Surrogate-model predictions for real and hypothetical materials (not calculations):

| Formula | Symmetry | Theory | Predicted energy band gap [eV] |
|---|---|---|---|
| Ba3Np2O7 | I4/mmm, tetragonal | ML-GW (G₀W₀@r²SCAN) | 2.35 |
| Na2CeN2 | P-3m1, trigonal | ML-hybrid DFT (HSE06) | 2.41 |